Machine-learning estimates, not calculations

Calculations on Pt(111) (Fm-3m) on a KLaS₂(10-11) (R-3m) substrate with estimated r²SCAN+rVV10 (remark: this method failed a lab check: work of separation) yield a work of separation W_sep of 1.3 J/m².
Calculations on PtS₂(0001) (P-3m1) on a GdGaO₃(110) (Pnma) substrate with estimated r²SCAN+rVV10 yield a work of separation W_sep of 0.6 J/m².
With estimated r²SCAN+rVV10, we obtain for BiVO₄(11-1) (C2/c) on a MoSe₂(0001) (P6₃/mmc) substrate a work of separation W_sep of 0.3 J/m².
Calculations on PbS(110) (Fm-3m) on a BAsO₄(100) (I-4) substrate with estimated r²SCAN+rVV10 yield a work of separation W_sep of 0.3 J/m².
With estimated r²SCAN+rVV10, we obtain for the Sn-terminated 211 MAX-type Ti₂SnC(0001)/RuAl(110) interface (remark: this method has passed no lab check, and failed one on pairs that react) a work of separation W_sep of 3.1 J/m².
With estimated r²SCAN+rVV10, we obtain for Cmce Bi2TeO6(010) on Fd-3m C(110) a work of separation W_sep of 2.5 J/m².
With estimated r²SCAN+rVV10, we obtain for the rock salt-type NaF(110)/Sr(111) interface (remark: this method failed a lab check: a work of adhesion's change between two substrates) a work of separation W_sep of 0.6 J/m².
Calculations on YSi₂(103) (I4₁/amd) on a HfRu(110) (Pm-3m) substrate with estimated r²SCAN+rVV10 yield a work of separation W_sep of 3.1 J/m².
Calculations on the zircon-type YPO₄(100)/Al₃Sc(111) interface with estimated r²SCAN+rVV10 (remark: this method failed a lab check: a work of adhesion's change between two substrates) yield a work of separation W_sep of 0.8 J/m².
With estimated r²SCAN+rVV10, we obtain for LaPb₃(111) (Pm-3m) on a BaSiF₆(11-20) (R-3m) substrate (remark: this method failed a lab check: work of separation) a work of separation W_sep of 0.5 J/m².
Calculations on Hf₅Si₃(10-11) (P6₃/mcm) on an Al(110) (Fm-3m) substrate with estimated r²SCAN+rVV10 yield a work of separation W_sep of 3 J/m².
With estimated r²SCAN+rVV10, we obtain for PrMg₂(111) (Fd-3m) on a MnPt(110) (P4/mmm) substrate a work of separation W_sep of 2.9 J/m².